Ni5Sc4Ir4 [I4/m] was studied in ML-r²SCAN, where its N(EF) equals 0.621 per eV per atom.
SrCoSn5 [P4/mmm] was studied in ML-r²SCAN, where its N(EF) equals 0.338 per eV per atom.
Within ML-r²SCAN, Ta3NbCr2Os4W6 [Fm-3m] is found to have a N(EF) of 0.499 per eV per atom.
BaSi6 [Im-3m] was studied in ML-r²SCAN, where its N(EF) equals 0.340 per eV per atom.
NbNi2W [P6_3/mmc] was studied in ML-r²SCAN, where its N(EF) equals 0.83 per eV per atom.
Within ML-r2SCAN+rVV10, Rb4RhIrSe2 [P2/m] is found to have a N(EF) of 0.303 per eV per atom.
Within ML-r²SCAN, Pd4HfCo5 [P4/mmm] is found to have a N(EF) of 0.680 per eV per atom.
Y6Mg8Cu4Si9Pd13 [Cmcm] was studied in ML-r²SCAN, where its N(EF) equals 0.341 per eV per atom.
Within ML-r²SCAN, Cu3GeSeS3 [Cm] is found to have a N(EF) of 0.595 per eV per atom.
La6Ga21BiPd2 [P63mc] was studied in ML-r²SCAN, where its N(EF) equals 0.290 per eV per atom.
Fr8Al3Br4 [C2/m] was studied in ML-r2SCAN+rVV10, where its N(EF) equals 0.158 per eV per atom.
Within ML-r²SCAN, YRh6Si4 [P-6m2] is found to have a N(EF) of 0.307 per eV per atom.
Within ML-r²SCAN, CaAuGaGe2 [I-4m2] is found to have a N(EF) of 0.221 per eV per atom.
Within ML-r2SCAN+rVV10, SrCsF [P2_1/m] is found to have a N(EF) of 0.401 per eV per atom.
Within ML-r²SCAN, Sc4AlIn5Ag3Sn2 [C2/c] is found to have a N(EF) of 0.367 per eV per atom.
Within ML-r²SCAN, NaSc4Nb7SbP [C2] is found to have a N(EF) of 0.89 per eV per atom.
Within ML-r²SCAN, PdAu14Al [Amm2] is found to have a N(EF) of 0.300 per eV per atom.
YHf2Zn6Cu8Ag [P-3m1] was studied in ML-r²SCAN, where its N(EF) equals 0.469 per eV per atom.
ScMg5Pd2 [Immm] was studied in ML-r²SCAN, where its N(EF) equals 0.485 per eV per atom.
Gd2Sc3InNi7B7 [C2] was studied in ML-r²SCAN, where its N(EF) equals 0.407 per eV per atom.
Within ML-r²SCAN, BaRh2Zn2 [Fddd] is found to have a N(EF) of 0.291 per eV per atom.
TiGaCo2 [I4/mmm] was studied in ML-r²SCAN, where its N(EF) equals 0.262 per eV per atom.
Within ML-r²SCAN, Nb3TiP [Cmcm] is found to have a N(EF) of 0.648 per eV per atom.
Within ML-r²SCAN, ordered AgRuSn0.5Si0.5 [P4mm] is found to have a N(EF) of 0.423 per eV per atom.